Properties predicted by machine learning for real and hypothetical materials.

| Compound | Space group | Functional | Total magnetic moment per atom [Bohr magnetons per atom] |
|---|---|---|---|
| USc6Se4 | Cmcm | ML-PBEsol | 0.00 |